Machine-learning estimates, not calculations

At the surrogate HSE06 level, the V_C–Lu_C complex in 4H-carborundum (P6₃mc, #186) (remark: shallow levels aren't counted) shows an E_CBM - E(1+/0) of 1.41 eV.